Rough figures, taken from calculations and perturbed at random

fluorite-type calcium fluoride, Cr hopping between interstitial positions, +3 charge state, unpaired electrons: 3
functional: approximate r2SCAN
migration energy (Em) for three-dimensional transport: 2.26 eV

fcc platinum, N hopping between interstitial positions
functional: approximate r2SCAN
migration energy (Em) for three-dimensional transport: 1.8 eV

TiO2 (space group P42/mnm), Be migration by the interstitial mechanism, rutile, charge +2
functional: approximate HSE06
Em along [0 0 1]: 0.57 eV

Co (space group P63/mmc), He migration by the interstitial mechanism, hcp
functional: approximate r2SCAN
migration energy (Em) for three-dimensional transport: 0.05 eV

bcc tungsten, migration of the Ag_{W}–V_{W} pair
functional: approximate r2SCAN
migration energy (Em) for three-dimensional transport: 1.82 eV

SiC (space group P63mc), As migration by the interstitial mechanism, 4H, charge +3
functional: approximate r2SCAN
energy barrier for migration within the (0 0 1) plane: 2.26 eV

YF3 (space group Pnma), Au migration by the interstitial mechanism, orthorhombic, charge +3
functional: approximate HSE06
migration energy (Em) for three-dimensional transport: 1.54 eV

C (space group Fd-3m), Zn migration by the interstitial mechanism, diamond-cubic, charge +2
functional: approximate r2SCAN
migration energy (Em) for three-dimensional transport: 1.13 eV

fcc nickel, migration of the Mg_{Ni}–V_{Ni} pair
functional: approximate r2SCAN
migration energy (Em) for three-dimensional transport: 1.22 eV

WSe2 (space group P63/mmc), Sn migration by the interstitial mechanism, bulk 2H, charge +2
functional: approximate r2SCAN
remark: r2SCAN's barrier changed by -0.26 eV from the smaller supercell to the larger, so it may not be converged in the cell's size
energy barrier for migration within the (0 0 1) plane: 1.48 eV

monoclinic zirconium dioxide, migration of the Ti_{Zr}–V_{Zr} pair, -4 charge state
functional: approximate HSE06
Em along [0 0 1]: 1.98 eV

tetragonal STO, Pd hopping between interstitial positions, +2 charge state
functional: approximate r2SCAN
migration energy (Em) for three-dimensional transport: 2.88 eV

zinc-blende ZnSe, migration of the Na_{Zn}–V_{Zn} pair, -3 charge state
functional: approximate HSE06
remark: The guest and the vacancy have formal charges of one sign, so they may repel, and be kept together only by the definition; In r2SCAN a form with the empty site further from the guest, or the host further rearranged, lies up to 0.2 eV below the lowest compact form; The r2SCAN search in 128 sites also met a path whose top is at only about 1.0 eV
migration energy (Em) for three-dimensional transport: 0.97 eV

wurtzite beryllia, Hf hopping between interstitial positions, +2 charge state
functional: approximate r2SCAN
energy barrier for migration within the (0 0 1) plane: 2.1 eV

fcc elemental silver, migration of the Ti_{Ag}–V_{Ag} pair
functional: approximate r2SCAN
migration energy (Em) for three-dimensional transport: 0.46 eV

zinc-blende boron nitride, S hopping between interstitial positions, +2 charge state, unpaired electrons: 2
functional: approximate r2SCAN
remark: If the spin changes on the way, to 0 unpaired electrons, the barrier in r2SCAN could be as low as 4.10 eV; If the spin changes on the way, to 0 unpaired electrons, the barrier in HSE06 could be as low as 4.08 eV
migration energy (Em) for three-dimensional transport: 5.24 eV

zinc-blende ZnS, H hopping between interstitial positions, -1 charge state
functional: approximate r2SCAN
migration energy (Em) for three-dimensional transport: 0.94 eV

InP (space group F-43m), Ga migration by the interstitial mechanism, zinc-blende, charge +3
functional: approximate r2SCAN
migration energy (Em) for three-dimensional transport: 1.17 eV

zinc-blende boron arsenide, migration of the Te_{As}–V_{As} pair, -2 charge state
functional: approximate r2SCAN
remark: In r2SCAN the search met a form with two or more host atoms on other elements' sites, 8.0 eV under the path's top; The r2SCAN search in 64 sites also met a path whose top is at only about 7.8 eV; The program warned of excitonic_instability at the lowest form or on the highest hop, so an electronic state may not be the lowest
migration energy (Em) for three-dimensional transport: 9.34 eV